These calculated values have been blurred a little, so none is exact.

System: C on O's site next to interstitial H in HfO2 (Pca21) (remark: the host may rearrange around C_O–H_i(+7); C_O–H_i(+7) may not be converged); functional: approximate r2SCAN meta-GGA; metastable E(7+/6+) - E_VBM: about 1.04 eV.
Going by approximate HSE06 hybrid DFT, the metastable E(4+/3+) - E_VBM for the Y–S complex (Y_Hf–S_O) in m-HfO2 (remark: a level of S_O–Y_Hf may be missing) should be 0.3 eV.
Here the metastable E(2+/+) - E_VBM for the O–Ge complex (O_N–Ge_Ga) in wurtzite GaN (P6_3mc, No. 186) is given by approximate r2SCAN meta-GGA as about 2.1 eV.
For a vacancy of Zn next to a vacancy of Zn in wurtzite ZnO (P63mc), the metastable E(2-/3-) - E_VBM expected from approximate HSE06 hybrid DFT is about 1.79 eV.
For reference, the approximate r2SCAN meta-GGA metastable E(+/0) - E_VBM for the Si–Si complex (Si_Y–Si_Y) in cubic Y2O3 (Ia-3, No. 206) (remark: the host may rearrange around Si_Y–Si_Y(0)) is 3.94 eV.
Note that the approximate HSE06 hybrid DFT metastable E(3-/4-) - E_VBM for the vacancy–Ge complex (V_Y–Ge_Y) in bixbyite Y2O3 (remark: Ge_Y–v_Y(-4) may not be converged) is 4.07 eV.
Approximate r2SCAN meta-GGA predicts the metastable E(-/2-) - E_VBM for an In-on-Hf substitution (In_Hf) in ferroelectric orthorhombic HfO2 to be 5.16 eV.
For reference, the approximate r2SCAN meta-GGA metastable E(+/0) - E_VBM for the vacancy–Al complex (V_O–Al_Ga) in monoclinic ZnGaInO4 (P2/m, No. 10, alloy in an ordered configuration) is about 1.54 eV.
The value we adopt for the approximate HSE06 hybrid DFT metastable E(5+/4+) - E_VBM of the S–Al complex (S_O–Al_Ga) in monoclinic Ga2O3 (remark: the host may rearrange around Al_Ga–S_O(+4)) is about -0.05 eV.
Question: For a zinc–sulfur divacancy (V_Zn–V_S) in zinc-blende ZnS, what is the metastable E(0/-) - E_VBM in approximate HSE06 hybrid DFT? Answer: 3.47 eV.
Method: approximate r2SCAN meta-GGA; property: metastable E(-/2-) - E_VBM; structure: the Y–P complex (Y_Hf–P_Si) in hafnon (HfSiO4); value: about 4.8 eV.
Evaluating the metastable E(+/0) - E_VBM for the O–H complex (O_i–H_i) in bixbyite In2O3 with approximate HSE06 hybrid DFT gives about 1.85 eV.
Question: For the C–C complex (C_O–C_O) in monoclinic HfO2 (P2_1/c, No. 14) (remark: C_O–C_O(+8) may not be converged; the host may rearrange around C_O–C_O(+8); a level of C_O–C_O may be missing), what is the metastable E(8+/7+) - E_VBM in approximate HSE06 hybrid DFT? Answer: about 1.25 eV.
